Surrogate-model predictions

With ML-predicted r2SCAN+rVV10, we obtain for trigonal MgBe2N2 (10-11)/rock-salt NiO (100) a work of separation of 1.85 J/m².

With ML-predicted r2SCAN+rVV10, we obtain for AlB2-type YSi2 (10-10)/Pu2C3-type Y2C3 (110) a work of separation of 2 J/m².

Calculations on tetragonal Sn (100)/hexagonal ZnO (11-20) with ML-predicted r2SCAN+rVV10 (remark: this method failed a lab check: work of separation) yield a work of separation of 0.93 J/m².

Calculations on cubic Fe (110)/cubic NbC (100) with ML-predicted r2SCAN+rVV10 yield a work of separation of 3.24 J/m².

With ML-predicted r2SCAN+rVV10, we obtain for perovskite LaRhO3 (001)/rhombohedral NaYS2 (10-14) a work of separation of 1.05 J/m².

Calculations on L12 NbIr3 (100)/tetragonal Sr2TiO4 (001) with ML-predicted r2SCAN+rVV10 (remark: this method failed a lab check: work of separation) yield a work of separation of 2.53 J/m².

With ML-predicted r2SCAN+rVV10, we obtain for tetragonal Bi2O2Te (112)/trigonal BaZnO2 (10-10) a work of separation of 1.51 J/m².

Calculations on hexagonal AuSn (0001)/rhombohedral B (10-11) with ML-predicted r2SCAN+rVV10 (remark: this method failed a lab check: work of separation) yield a work of separation of 2.69 J/m².

With ML-predicted r2SCAN+rVV10, we obtain for P4/nmm Bi2OS2(001) on R-3m RbLuSe2(11-20) a work of separation of 0.47 J/m².

Calculations on antiperovskite Ti3InN (100)/orthorhombic PtGe (011) with ML-predicted r2SCAN+rVV10 yield a work of separation of 3.02 J/m².

With ML-predicted r2SCAN+rVV10, we obtain for Sr(001) on Al-ended Ti2AlC(0001) (211 MAX structure) (remark: this method has passed no lab check, and failed one on pairs that react) a work of separation of 1.24 J/m².

With ML-predicted r2SCAN+rVV10, we obtain for B2 VTc (100)/rhombohedral RbSmO2 (10-14) (remark: this method failed a lab check: work of separation) a work of separation of 1.48 J/m².

With ML-predicted r2SCAN+rVV10, we obtain for an Ir (001) coating on Ta2C (01−12) (remark: this method has passed no lab check, and failed one on pairs that react) a work of separation of 5.51 J/m².

With ML-predicted r2SCAN+rVV10, we obtain for hexagonal Nd (0001)/cubic La (100) a work of separation of 1.7 J/m².

With ML-predicted r2SCAN+rVV10, we obtain for cubic TiC (100)/monoclinic Co2Al9 (001) a work of separation of 2.89 J/m².

Calculations on I4/m Zr5Te4(100) on Fm-3m NaCl(110) with ML-predicted r2SCAN+rVV10 (remark: this method failed a lab check: work of separation) yield a work of separation of 0.53 J/m².

Calculations on cubic PdCu3 (100)/monoclinic YNbO4 (010) with ML-predicted r2SCAN+rVV10 (remark: this method failed a lab check: work of separation) yield a work of separation of 1.01 J/m².

With ML-predicted r2SCAN+rVV10, we obtain for fcc Co (111)/tetragonal Ta2Ni (211) a work of separation of 4.85 J/m².

With ML-predicted r2SCAN+rVV10, we obtain for Fm-3m Co2MnSi(110) on I-42d AgAlTe2(101) (remark: this method failed a lab check: work of separation) a work of separation of 1.51 J/m².

With ML-predicted r2SCAN+rVV10, we obtain for C15 HfMo2 (110)/hexagonal Zn (0001) a work of separation of 3.32 J/m².

With ML-predicted r2SCAN+rVV10, we obtain for P21/c Pd7Se2(001) on Pm-3m LuPd(100) a work of separation of 4.26 J/m².

With ML-predicted r2SCAN+rVV10, we obtain for cubic TiC (100)/orthorhombic CaH2 (100) (remark: this method failed a lab check: work of separation) a work of separation of 1.63 J/m².

With ML-predicted r2SCAN+rVV10, we obtain for Cd(0001) on ZrC(110) (rock salt structure) (remark: this method has passed no lab check, and failed one on pairs that react) a work of separation of 2.32 J/m².

With ML-predicted r2SCAN+rVV10, we obtain for hexagonal Na3P (0001)/cubic LiCl (100) a work of separation of 0.3 J/m².